ML-HSE06 + spin-orbit coupling gives a GaSb/In₀.₂₅Al₀.₇₅As₀.₁₈₇₅Sb₀.₈₁₂₅ heterostructure grown on In₀.₈₇₅Al₀.₁₂₅As(001) (remark: this method failed a lab check) an electron barrier from the first layer into the second of 0.3 eV.
ML-HSE06 + spin-orbit coupling gives an InAs₁₋ₓPₓ (x = 0.6875)/In₀.₄₃₇₅Al₀.₃₇₅Ga₀.₁₈₇₅As₀.₅P₀.₅ heterostructure grown on InAs(001) (remark: this method failed a lab check) an electron barrier from the first layer into the second of 0.4 eV.
ML-HSE06 + spin-orbit coupling gives MgS0.875Te0.125/In0.25Al0.75As0.5Sb0.5 on Si(110) (remark: this method failed a lab check) an electron barrier from the first layer into the second of -0.3 eV.
ML-HSE06 + spin-orbit coupling predicts that Si0.75Ge0.25/GaAs0.8125P0.1875 on GaAs(001) (remark: this method failed a lab check) has an electron barrier from the first layer into the second of 0.6 eV.